Surrogate-model predictions

With surrogate HSE06 hybrid DFT, we obtain for the Ga–S complex (Ga_C–S_C) in 4H-silicon carbide a binding energy E_b (Fermi level at the valence band maximum, energy cost of separating the pair) of -0.5 eV.
Calculations on the Hf–Ga complex (Hf_Ga–Ga_i) in wurtzite gallium nitride (P6_3mc) with surrogate HSE06 hybrid DFT (remark: shallow levels aren't counted) yield a transition level ε(+2/0) measured from the VBM of 2.83 eV.
Calculations on W on Hf's site next to interstitial Be in HfO2 (Pca21) with estimated HSE06 hybrid DFT (remark: shallow levels aren't counted) yield a transition level ε(−2/−3) measured down from the CBM of 0.98 eV.
Calculations on Be on Hf's site next to Cd on Hf's site in HfZrO4 (Pc) (an ordered alloy) with estimated HSE06 hybrid DFT yield a binding energy E_b (neutral pair from neutral constituents, energy cost of separating the pair) of 1.58 eV.